Surrogate-model predictions for possibly hypothetical materials.

With ML-r2SCAN+rVV10 with HSE06 band edges, we obtain for the Td-MoTe₂–WSi₂N₄ monolayer interface (remark: this method failed a lab check) an electron injection barrier of 1.68 eV. Calculations on the V(110)–Bi₂Se₃ monolayer interface with ML-r2SCAN+rVV10 with HSE06 band edges (remark: this method failed a lab check) yield an electron injection barrier of -0.40 eV.